# Machine-learning estimates (not first-principles results)

formula  space group  method  highest polar longitudinal frequency [cm-1]
Ga$_{2}$Si$_{3}$O$_{9}$  No. 2  ML-r2SCAN+U and HSE06  1206
CaMg$_{6}$BeSi$_{2}$As$_{8}$  No. 82  ML-r²SCAN  452
CsSCN (cesium thiocyanate)  No. 62  ML-r2SCAN+rVV10 and r2SCAN  2163
K$_{9}$GeBi$_{3}$PdSe$_{13}$  No. 14  ML-r²SCAN  280